{"formula": "Pnna BiNbO4(010) on P63/mmc WS2(0001)", "xc": "ML-r²SCAN+rVV10", "remark": "this method failed a lab check", "work of separation [J/m²]": 0.3}